In2O3 (100)/LaOBr (001) stack by ML-r2SCAN+rVV10 with HSE06 band edges => valence band offset (In2O3 relative to LaOBr) -0.1 eV
MnN2S2 (space group P-1) by ML-r2SCAN+rVV10 => bulk modulus 19 GPa
RbSeS (space group P-1) by ML-r2SCAN+rVV10 => formation energy from the elements -0.8 eV per atom
Li6RhH8 (space group Fm-3m), (331) face by ML-DFT (PBEsol) => workfunction 2.7 eV
amorphous Al71Hf29 oxynitride with 16% N by ML-r2SCAN meta-GGA (remark: a learned potential made the glass) => low-frequency dielectric constant 12
film of ErAu on 3C-SiC (001) by ML-r2SCAN meta-GGA => γ_int 1.6 J/m2
Fe7Rh (space group Im-3m) by ML-r2SCAN, quasi-harmonic to first order => direction-averaged linear expansion coefficient α_L(300 K) computed with the r2SCAN functional 10 ppm/°C
NaPd2Ge2 (space group I4/mmm) by ML-r2SCAN meta-GGA => ρ(300 K) 24 μΩ cm
CuPuF6 (space group P-1) by ML-HSE06 hybrid DFT => estimated energy gap 3.5 eV
ZnMn2S4 (space group Fd-3m) by ML-r2SCAN meta-GGA (remark: without LO-TO splitting) => highest Γ-point phonon frequency 359 cm^-1
Ba4Mg4Pd6PtAu (space group P21/c) by ML-r2SCAN meta-GGA => Drude plasma energy ħΩ_p 2.8 eV
a-Ti0.5Zr0.5Se1.71N0.19/4H-SiC insulator-semiconductor interface by ML-r2SCAN with hybrid band edges (remark: a learned potential made the glass; this method failed a lab check) => conduction band offset (Ti0.5Zr0.5Se1.71N0.19 relative to 4H-SiC) 0.0 eV
a-Al2O3 with a VLa overlayer by ML-r2SCAN meta-GGA (remark: a learned potential made the glass; this method failed a lab check) => effective workfunction Φ_eff 3.3 eV
Mo3Re (space group Pm-3n) by ML-r2SCAN meta-GGA => ρ(300 K) 38 μΩ cm
TaBe8Sn7As16 (space group I-4) by ML-r2SCAN+rVV10 => shear modulus 40 GPa
a-HfO2 with a largely disordered MgMo overlayer, interfacial oxygen 4.5 nm⁻² by ML-r2SCAN meta-GGA (remark: a learned potential made the glass; this method failed a lab check) => effective workfunction Φ_eff 3.5 eV